Machine-learning estimates, not calculations

Compound; Case; Theory; Remark; Result
monoclinic zirconia; Ag-vacancy pair (Ag(Zr)–Vac(O)); ML-estimated HSE; shallow levels aren't counted; trap level E_t − E_v (+1/0) 1.29 eV
zinc-blende boron arsenide; Ge-vacancy pair (Ge(B)–Vac(As)); ML-HSE; shallow levels aren't counted; trap level E_t − E_v (0/−1) 1.66 eV